Estimated by a model fitted to DFT

Q: What does estimated HSE06 give for a pair made of iron at the molybdenum position and yttrium at the molybdenum position in 2H-MoS2 (P63/mmc, hexagonal)?
A: The complex binding energy (positive if bound) for Fe_Mo× + Y_Mo′ ⇌ (Fe_Mo–Y_Mo)′ is 0.04 eV.

Q: What does ML-predicted HSE06 give for a pair made of phosphorus at a substitutional site and a lithium interstitial in c-Si?
A: The complex binding energy (positive if bound) for P_Si• + Li_i• ⇌ (P_Si–Li_i)•• is -0.55 eV.

Q: What does ML-HSE06 give for Hf on Ga's site next to Sn on Ga's site in wurtzite GaN (P63mc)?
A: The complex binding energy (positive if bound) for Hf_Ga• + Sn_Ga• ⇌ (Hf_Ga–Sn_Ga)•• is -0.45 eV.

Task: estimate the surrogate HSE06 result for a pair made of beryllium at the tungsten position and nitrogen at the selenium position in 2H-WSe2.
Answer: complex binding energy (positive if bound) for Be_W× + N_Se× ⇌ (Be_W–N_Se)× 0.05 eV

Q: What does estimated HSE06 give for a pair made of fluorine at the oxygen position and a carbon interstitial in c-In2O3?
A: The complex binding energy (positive if bound) for Fermi energy at the conduction band edge is 0.38 eV.

Task: estimate the ML-estimated HSE06 result for a pair made of carbon at the oxygen position and molybdenum at the gallium position in beta-Ga2O3 (C2/m, monoclinic).
Answer: complex binding energy (positive if bound) for Fermi level at the host's own trapped hole's level -3.16 eV

Task: estimate the estimated HSE06 result for a pair made of arsenic on the gallium site and tin at the gallium position in zinc-blende GaAs (F-43m, cubic).
Answer: complex binding energy (positive if bound) for Fermi energy at mid-gap -0.07 eV

Q: What does surrogate HSE06 give for Cl on O's site next to interstitial Ni in rutile GeO2 (P42/mnm)?
A: The complex binding energy (positive if bound) for Cl_O• + Ni_i• ⇌ (Cl_O–Ni_i)•• is -0.4 eV.

Q: What does ML-estimated HSE06 give for Sc on C's site next to interstitial C in 4H-SiC (P63mc)?
A: The complex binding energy (positive if bound) for Sc_C× + C_i• ⇌ (Sc_C–C_i)• is 2.46 eV.

Task: estimate the estimated HSE06 result for a pair made of gallium at the nitrogen position and gallium at the silicon position in sinoite (Si2N2O).
Answer: complex binding energy (positive if bound) for Ga_N′′ + Ga_Si′ ⇌ (Ga_N–Ga_Si)′′′ -1.23 eV

Q: What does ML-estimated HSE06 give for Lu on Hf's site next to interstitial Cr in HfO2 (Pca21)?
A: The complex binding energy (positive if bound) for Lu_Hf′ + Cr_i•••• ⇌ (Lu_Hf–Cr_i)••• is 0.97 eV.

Q: What does ML-HSE06 give for a pair made of barium at the zirconium position and gallium at the zirconium position in monoclinic ZrO2?
A: The complex binding energy (positive if bound) for neutral defects is 1.72 eV.

Q: What does surrogate HSE06 give for a pair made of a cobalt interstitial and a nitrogen interstitial in cubic diamond (C)?
A: The complex binding energy (positive if bound) for Fermi energy at the valence band edge is 0.18 eV.

Q: What does estimated HSE06 give for Sn on Zn's site next to interstitial Cr in wurtzite ZnO (P63mc)?
A: The complex binding energy (positive if bound) for Sn_Zn• + Cr_i× ⇌ (Sn_Zn–Cr_i)• is 0.45 eV.

Task: estimate the ML-predicted HSE06 result for a pair made of sulfur at the oxygen position and zirconium at the aluminum position in alpha-Al2O3.
Answer: complex binding energy (positive if bound) for S_O× + Zr_Al′ ⇌ (S_O–Zr_Al)′ 0.59 eV

Q: What does surrogate HSE06 give for a pair made of iron at a substitutional site and silicon at a substitutional site in Ge-I?
A: The complex binding energy (positive if bound) for Fe_Ge× + Si_Ge× ⇌ (Fe_Ge–Si_Ge)× is 0 eV.

Task: estimate the surrogate HSE06 result for a pair made of boron at the silicon position and platinum at the germanium position in zinc-blende Si0.5Ge0.5 (an ordered alloy).
Answer: complex binding energy (positive if bound) for B_Si′ + Pt_Ge× ⇌ (B_Si–Pt_Ge)′ 0.16 eV

Q: What does ML-estimated HSE06 give for F on O's site next to Ti on La's site in rhombohedral LaAlO3 (R-3c)?
A: The complex binding energy (positive if bound) for neutral defects is 1.17 eV.

Task: estimate the ML-HSE06 result for Y on Al's site next to interstitial Mn in wurtzite AlN (P63mc).
Answer: complex binding energy (positive if bound) for Y_Al× + Mn_i•• ⇌ (Y_Al–Mn_i)•• 0.32 eV

Q: What does surrogate HSE06 give for a pair made of an antimony-site vacancy and a nitrogen interstitial in zinc-blende GaSb (F-43m, cubic)?
A: The complex binding energy (positive if bound) for Fermi energy at the conduction band edge is 1.36 eV.

Task: estimate the ML-predicted HSE06 result for a pair made of cadmium at the indium position and lanthanum at the indium position in InGaZnO4 (P2/m, monoclinic) (an ordered alloy).
Answer: complex binding energy (positive if bound) for neutral defects 0.18 eV

Task: estimate the ML-estimated HSE06 result for Sr on In's site next to Zn on In's site in zinc-blende InP (F-43m).
Answer: complex binding energy (positive if bound) for Fermi energy at the conduction band edge -0.19 eV

Q: What does estimated HSE06 give for a pair made of aluminum at the yttrium position and a cobalt interstitial in C-type Y2O3?
A: The complex binding energy (positive if bound) for neutral defects is 0.64 eV.

Q: What does ML-HSE06 give for a pair made of cadmium at the zirconium position and rhenium at the zirconium position in ordered Hf0.5Zr0.5O2 (Pc, monoclinic) (an ordered alloy)?
A: The complex binding energy (positive if bound) for Fermi energy at mid-gap is 0.89 eV.